Machine-learning estimates, not calculations

ML-predicted r2SCAN+rVV10 run on Mo3Te4(10-11) [R-3] grown on NbAu2(10-10) [P6/mmm] finished: separation work = 2.17 J m⁻²